LaMg9Sc3 [C2/m, no. 12], vacancy-mediated magnesium self-diffusion, path: the easiest; ML-r2SCAN on a learned potential's paths; migration barrier 0.41 eV
amorphous SiO2/HfO2 with a mixed-oxide dipole layer (50% In, 50% Mo); ML-r²SCAN (remark: a learned potential made the glass; this method failed a lab check; the HfO2 is largely crystalline); threshold-voltage change (ΔVTH) -0.205 V
TiIr3 (110) deposited on HfN (100); ML-r2SCAN+rVV10 (remark: this method failed a lab check); work of separation W_sep 3.99 J m⁻²
Ba3Pt3In8 [Immm, no. 71]; ML-r²SCAN; plasma frequency 3.01 eV
C6H10Br2HgO2S4 [P-1, no. 2]; ML-r2SCAN+rVV10; hole effective mass mp* 5.4 mₑ
ScB12 on AlAs (110); ML-r²SCAN; interfacial energy γ 1.75 J m⁻²
Ra (111)/Sr2Nb2O7 (010) stack; ML-r2SCAN+rVV10 with HSE06 band edges (remark: this method failed a lab check); n-type barrier height 0.04 eV
chalcopyrite MgGeP2, lithium at the magnesium position; ML-r2SCAN with HSE06 band edges (remark: further charges may be stable); E(0/−) - E_VBM 0.12 eV
P [R-3m, no. 166], phosphorus interstitial migration, path: the easiest; ML-r2SCAN+rVV10 on a learned potential's paths; migration barrier 0.32 eV
Ti3SI4Cl3 [P3m1]; ML-HSE06+D3; predicted bandgap 1.88 eV
SrRhGa [Imma, no. 74]; ML-r²SCAN; formation energy per atom -0.55 eV per atom
Ca16H13Sb3O5 [P2_1, no. 4]; ML-r2SCAN+rVV10; electron effective mass 1.66 mₑ